formula & space group & system & theory & result \\
\hline
K2S3 & Pnma & (210) surface, from the bulk band edges & ML-r2SCAN+rVV10 & IP 4.1 eV \\
CaCd11In2 & Ibam & - & ML-r²SCAN & predicted band gap Eg 0.0 eV \\